ML-r²SCAN+rVV10 predicts that TlY3C(310) surface (space group No. 221) has a surface energy of 1.65 J/m2.
ML-r²SCAN+rVV10 predicts that MnTh3H4O4(101) surface (space group No. 123) has a surface energy of 1.23 J/m2.
ML-r²SCAN predicts that Co2Fe3Si5(011) surface (space group No. 19) has a surface energy of 2.08 J/m2.
ML-r²SCAN gives the (010) surface of SrMg3W8F40 (space group Cm) a surface energy of 0.44 J/m2.